Within ML-r2SCAN, Pd2CoAg in P4/mmm is found to have a S-wave velocity V_S of 2.19 km/s.

In6PdS2 in C2/m was studied in ML-r2SCAN, where its S-wave velocity V_S equals 1.64 km/s.

Within ML-r2SCAN, Na2Si2O5 in Cc is found to have a S-wave velocity V_S of 3.65 km/s.

Within ML-r2SCAN, AsRh2Sb2 in Pc is found to have a S-wave velocity V_S of 2.69 km/s.

Mg2Ge2Ga3 in C2/m was studied in ML-r2SCAN, where its S-wave velocity V_S equals 1.97 km/s.

Within ML-r2SCAN, TiRu6Be5 in Immm is found to have a S-wave velocity V_S of 3.53 km/s.

Pd4Au5 in I4/mmm was studied in ML-r2SCAN, where its S-wave velocity V_S equals 1.56 km/s.

Mg3CrV16O36 in P1 was studied in ML-r²SCAN+U, where its S-wave velocity V_S equals 3.44 km/s.

BaIr2Si2 in I4/mmm was studied in ML-r2SCAN, where its S-wave velocity V_S equals 2.58 km/s.

Within ML-r2SCAN, Sr12Zr2CrIn6 in Fm-3m is found to have a S-wave velocity V_S of 1.98 km/s.

Na5La4Si4O16F in I-4 was studied in ML-r2SCAN, where its S-wave velocity V_S equals 2.96 km/s.

TcMgSe in Pca21 was studied in ML-r2SCAN, where its S-wave velocity V_S equals 2.68 km/s.

Within ML-r2SCAN, TiAlGa8Si5Ni3 in R3m is found to have a S-wave velocity V_S of 3.24 km/s.

TlAg3Se2 in C2/m was studied in ML-r2SCAN, where its S-wave velocity V_S equals 1.196 km/s.

Ti4Zn5Cu15Rh4 in I-4m2 was studied in ML-r2SCAN, where its S-wave velocity V_S equals 2.66 km/s.

Within ML-r2SCAN, ScLa2O4Cl in P4/mmm is found to have a S-wave velocity V_S of 2.84 km/s.

Within ML-r2SCAN, Li2CuRuF8 in Cmmm is found to have a S-wave velocity V_S of 2.61 km/s.

HoHfTi9Si7 in P-3m1 was studied in ML-r2SCAN, where its S-wave velocity V_S equals 4.04 km/s.

Within ML-r2SCAN, CeAl2Zn14In3Ag3 in P-4m2 is found to have a S-wave velocity V_S of 2.14 km/s.

Cd2CuSnGeSe7 in I-42m was studied in ML-r²SCAN+rVV10, where its S-wave velocity V_S equals 1.54 km/s.

Ba2Mg2Fe in C2/c was studied in ML-r2SCAN, where its S-wave velocity V_S equals 1.56 km/s.

Cr2CS in P63/mmc was studied in ML-r2SCAN, where its S-wave velocity V_S equals 4.54 km/s.

Ca5Pd2Au5 in C2/m was studied in ML-r2SCAN, where its S-wave velocity V_S equals 1.62 km/s.

NiAu3Al2 in P4/mmm was studied in ML-r2SCAN, where its S-wave velocity V_S equals 1.51 km/s.